ML-r²SCAN gives Fe6YNd (#160) a G of 41.5 GPa.
ML-r²SCAN predicts that C16H8N4Se (#4) has an electron effective mass m* of 5.4 m_0.
ML-HSE predicts that CdInSbTe (R3m) has a static εr of 12.7.
ML-r2SCAN+rVV10 gives R-3m Bi(01-12) on top of P63/mmc Hf(10-11) (remark: this method failed a lab check) a work of separation W_sep of 2.35 J m⁻².
ML-r2SCAN+rVV10 gives a (107)-oriented Be8BaN2P4 surface (#71) a VBM depth below vacuum of 4.06 eV.
ML-HSE gives a (110)-oriented Zn2Ba2As2O surface (#12) (from the bulk band edges) a VBM depth below vacuum of 3.76 eV.
ML-r2SCAN+rVV10 gives Fm-3m NdS(100) on top of Fm-3m Rb2TeCl6(110) (remark: this method failed a lab check) a work of separation W_sep of 1.12 J m⁻².
ML-GGA-PBEsol gives a (110) slab of LaAs2 (lanthanum diarsenide) (#14) a surface energy γ of 0.82 J m⁻².
ML-r²SCAN predicts that a (10-10)-oriented CuLaGe surface (#194) has a surface energy γ of 1.38 J m⁻².
ML-r2SCAN+U predicts that Co3Cr3V6Sr2O26 (#15) has a bulk modulus B0 of 104 GPa.
ML-r²SCAN predicts that MgKSb (#129) has an isotopically pure average lattice thermal conductivity at 300 K (r2SCAN, BTE) of 3.7 W m-1 K-1.
ML-r2SCAN+rVV10 gives P4/nmm AcOBr(001) on top of P63/mmc MoSe2(0001) (remark: this method failed a lab check) a work of separation W_sep of 0.24 J m⁻².
ML-r2SCAN+rVV10 with HSE06 band edges gives a P3121 BaZnO2(10-10)/Fm-3m GeTe(110) heterostructure, coincidence cell 2 a band offset VBM(BaZnO2) − VBM(GeTe) of -2.78 eV.
ML-r2SCAN+rVV10 predicts that amorphous SiO2–B2O3–Nb2O5 (88.3 mol% SiO2, 8.4 mol% B2O3, 3.4 mol% Nb2O5) (remark: a learned potential made the glass) has an E_form of -2.91 eV per atom.
ML-r2SCAN+rVV10 gives amorphous La2O3–PbO–SiO2 (31.6 mol% La2O3, 53.9 mol% PbO, 14.5 mol% SiO2) (remark: a learned potential made the glass) an elastic modulus of 48.4 GPa.
ML-r²SCAN gives W3Ir (P21/m) a predicted E_gap of 0.00 eV.